{"formula": "AlZr2N MAX phase", "case": "(10-10)-oriented surface", "xc": "ML-RPBE", "hydrogen adsorption energy calculated with the RPBE functional [eV]": -0.76}
{"formula": "Al12GaCo3O24", "sg": "I-4m2", "xc": "ML-HSE06 hybrid DFT", "estimated E_gap [eV]": 4.31}